Machine-learning estimates, not calculations

| compound | functional | work of separation W$_{sep}$ [J/m2] |
|---|---|---|
| rubidium hexachloroplatinate (111) covered by KHoS$_2$(0001) | ML-predicted r2SCAN+rVV10 | 0.39 |
| mercury polonide (100) covered by tantalum nitride (10$\bar{1}$0) [P$\bar{6}$m2] | ML-predicted r2SCAN+rVV10 | 0.67 |
| sodium(100) covered by aluminum(111) | ML-predicted r2SCAN+rVV10 | 0.81 |
| cobalt monoboride (110) covered by tungsten carbide (10$\bar{1}$0) | ML-predicted r2SCAN+rVV10 | 4.52 |
| gold(110) covered by silver(111) | ML-predicted r2SCAN+rVV10 | 2.25 |
| magnesium titanate (10$\bar{1}$4) covered by tin dioxide (100) | ML-predicted r2SCAN+rVV10 | 1 |
| scandium diboride (10$\bar{1}$1) covered by protactinium(110) | ML-predicted r2SCAN+rVV10 | 3.46 |
| barium hexafluorostannate (01$\bar{1}$2) covered by indium(I) iodide (010) | ML-predicted r2SCAN+rVV10 | 0.28 |